Estimates, from a fitted model

ML-estimated formation enthalpy [eV/atom]
Zr0.94Hf0.06H1.96: -0.58
YbRbF4: -3.89
Pt3Ni2 (No. 164): -0.08
Hg2AlSbBr4: -0.77
ZrGe4: -0.41
ScAs2: -0.89
copper diiodide (CuI2): -0.23
Na4La2O5: -2.59
NbSiCo2: -0.50
BaH5Ga: -0.32
AlPW: -0.46
Zn4Ta3: -0.13
Ba2C: -0.02
Cd3HoBr9: -1.38
YCBr4N3O21: -0.49
FeCo2: -0.06
Cs5S3: -1.20
In2La: -0.58
Be2Fe2O5: -2.26
Cu4O7 (No. 2): -0.41
Ag2LiIO: -0.83
Pt3Pd3Mg2: -0.51
BiS4: -0.18
MoTi4Cs6Cl21: -2.02
GaMo2 (No. 140): -0.12
Tl6Dy: -0.16
PPt: -0.57
CRb: 0.00
Y5As3: -1.38
Cs3SeF: -1.90
Gd2O5Sr2: -3.46
thallic chloride (TlCl3): -0.82